Estimates for ideal, clean interfaces

YSi2(10-10) [P6/mmm]/MoO2(100) [P42/mnm] stack / surrogate r2SCAN+rVV10 / W_sep: 1.71 J/m2
TiSi(210) [Pnma]/W(100) [Pm-3n] stack / surrogate r2SCAN+rVV10 / W_sep: 4.94 J/m2
TmIn3(100) [Pm-3m]/ZrC(100) [Fm-3m] stack / surrogate r2SCAN+rVV10 / W_sep: 2.39 J/m2
HfTe2(0001) [P-3m1]/TeO2(100) [P41212] stack / surrogate r2SCAN+rVV10 (remark: this method failed a lab check: work of separation) / W_sep: 0.19 J/m2
Fd-3m LaNi2(111) on Fm-3m Na2S(111) / surrogate r2SCAN+rVV10 (remark: this method failed a lab check: work of separation) / W_sep: 0.47 J/m2
CoAl(111) [Pm-3m]/CrB4(001) [Pnnm] stack / surrogate r2SCAN+rVV10 / W_sep: 4.39 J/m2
Co2FeAl(100) [Fm-3m]/MnPd(101) [P4/mmm] stack / surrogate r2SCAN+rVV10 / W_sep: 3.52 J/m2
Hf(10-10) [P63/mmc]/Hf2Ge(101) [I4/mcm] stack / surrogate r2SCAN+rVV10 / W_sep: 3.53 J/m2